Estimates, from a fitted model

# ML-estimated thermal conductivity λ [W/(cm K)]; ML-estimated volume per atom [Å³]; ML-estimated Debye temperature [K]
SrPb2Se5 is 0.0065, 27.7, 168
GeBa3O5 is 0.0155, 17.22, 307
Al4Se3 is 0.0200, 22.5, 316
Cs0.7Pb0.3F2 (Fm-3m, no. 225) is 0.0108, 20.9, 134
CuBiSeH is 0.0123, 19.46, 173
Cu4Mn2P2O11 is 0.0300, 11.23, 413
Ag4CdSi2Se7 is 0.00273, 24.3, 176
GdVSn is 0.0384, 23.0, 258
YWBO6 is 0.0413, 11.46, 451
Cs3Bi2Br6Cl3 is 0.00220, 36.9, 128
Ca4Zn2Sb3P is 0.0128, 26.5, 274
Sc4As3Si (Cmmm, no. 65) is 0.162, 19.80, 427
LiI0.9V0.1O3 is 0.0103, 13.49, 296
LaBF6 is 0.0288, 12.76, 347
CeErO3 is 0.0285, 14.77, 384
KLaTi2S6 is 0.0073, 22.6, 281
Ag12Bi4Ir13 is 0.143, 16.99, 198
SrNdGaO4 is 0.0282, 13.25, 460
Ca0.3Mg0.7O is 0.114, 10.72, 785
AlCe4Ga3N6Se3 is 0.0303, 17.24, 350
Si3Sn6As4P4 is 0.060, 22.7, 256
SeF6 is 0.0147, 14.77, 152
Sc0.1Gd1.9Si2O7 is 0.0263, 12.49, 468
KY3Cu2Pb9 is 0.113, 27.1, 157